Crystal & Theory & Remark & Result \\
\hline
amorphous silicon zirconium oxynitride (Si$_{0.59}$Zr$_{0.41}$O$_{1.797}$N$_{0.135}$) & ML-r2SCAN+rVV10 & a learned potential made the glass & elastic modulus 90 GPa \\
Pd in W at 900 K & ML-r2SCAN & - & Gibbs energy of GB segregation -1.46 eV \\
gadolinium zirconate pyrochlore & ML-r2SCAN & - & ε$_∞$ 4.49 \\
In$_{0.875}$Ga$_{0.125}$As$_{0.4375}$P$_{0.5625}$/InAlP (In content 56.25%) heterojunction on a (001) GaAs$_{0.0625}$P$_{0.9375}$ substrate & ML-HSE06 + spin-orbit coupling & this method failed a lab check & valence band offset (first layer relative to the second layer) 0.69 eV \\